- amorphous Ti14In7Se79: ML-r2SCAN+rVV10 (remark: a learned potential made the glass) energy of formation from the elements -0.41 eV per atom
- Mg4ZnSe5 (space group R3m): ML-r2SCAN electronic dielectric permittivity εel (r2SCAN meta-GGA) 4.61